These calculated values have been blurred a little, so none is exact.

In approximate HSE06, the conduction-band edge of Si0.5Ge0.5 above that of Si associated with the Si0.5Ge0.5/Si(111) interface (remark: the alloy is an ordered stand-in) is about -0.1 eV.
The table lists the approximate HSE06 conduction-band edge of Al0.5Ga0.5As above that of GaAs for the interface of Al0.5Ga0.5As on GaAs(001) as about 0.29 eV.
We report the approximate r2SCAN conduction-band edge of In0.5Al0.5As above that of InP for the interface of In0.5Al0.5As on InP(001) as about 0.19 eV.
Here the conduction-band edge of AlAs above that of GaAs for the interface of AlAs grown on (001) GaAs is given by approximate r2SCAN as about 0.35 eV.
The approximate HSE06 prediction for the conduction-band edge of In0.25Ga0.75As above that of GaAs of the interface of In0.25Ga0.75As grown on (001) GaAs is about -0.3 eV.
Result for the Si0.75Ge0.25/Si(110) interface (remark: the alloy is an ordered stand-in), approximate HSE06 level, conduction-band edge of Si0.75Ge0.25 above that of Si: 0.01 eV.
Evaluating the conduction-band edge of Ge above that of Si for the junction formed by a layer of Ge on (001)-oriented Si with approximate r2SCAN gives 0.38 eV.
As for the interface of In0.25Ga0.75N grown on (0001) GaN, the conduction-band edge of In0.25Ga0.75N above that of GaN with approximate HSE06 comes out at about -0.53 eV.
Entry for the junction formed by a layer of Ge on (001)-oriented Si: approximate r2SCAN conduction-band edge of Ge above that of Si = 0.34 eV.
If approximate r2SCAN is used for the interface of Al0.5Ga0.5As grown on (001) GaAs, the resulting conduction-band edge of Al0.5Ga0.5As above that of GaAs is about 0.27 eV.
With the approximate HSE06 functional, the conduction-band edge of Ge above that of Si for the junction formed by a layer of Ge on (111)-oriented Si works out to about 0.30 eV.
